## Cu2 Pd1 Pt3 [P3̄m1, #164]
ML-DFT-r2SCAN results
hydrostatic bulk modulus: 221 GPa

## Ni2 Sb1 Y1 [P6₃/mmc, #194]
ML-DFT-r2SCAN results
hydrostatic bulk modulus: 111 GPa

## ordered Ni₃Sn₀.₅Ge₀.₅AsPd₃ [P4/mmm, #123]
ML-DFT-r2SCAN results
hydrostatic bulk modulus: 180 GPa

## Rh6 Sb1 Zr1 [P4/mmm, #123]
ML-DFT-r2SCAN results
hydrostatic bulk modulus: 228 GPa

## Ir1 O4 Pt1 [Cmmm, #65]
ML-DFT-r2SCAN results
hydrostatic bulk modulus: 257 GPa

## Ba3Sr3ScS8 [Fm-3m]
ML-DFT-r2SCAN results
hydrostatic bulk modulus: 46 GPa

## Sc2NbBiO8 [Imm2]
ML-DFT-r2SCAN results
hydrostatic bulk modulus: 170 GPa

## Au4 Mg1 Ti5 [P4/mmm, #123]
ML-DFT-r2SCAN results
hydrostatic bulk modulus: 130 GPa